Predictions of a model fitted to DFT for known or invented materials.

Q: What does ML-r2SCAN give for InCrO4Cl (C2/m)?
A: The valence-band hole effective mass is 3 m_e.

Q: What does ML-r2SCAN+rVV10 give for the (0001) face of Ga11AlS18 (P3)?
A: The surface energy σ is 0.5 J/m^2.

Q: What does ML-r2SCAN+rVV10 give for C2/c LuNbO4(010) on R-3m AgScO2(01-12) (remark: this method failed a lab check)?
A: The interface separation energy is 1.1 J/m^2.

Q: What does ML-r2SCAN give for In4O5Zn (R3m)?
A: The bulk modulus is 100 GPa.